Surrogate-model predictions

Q: What does estimated HSE06 give for the K_Si–V_Si complex with charge -2 in SiC (4H)?
A: The energy barrier for diffusion (excluding formation) is 3.65 eV.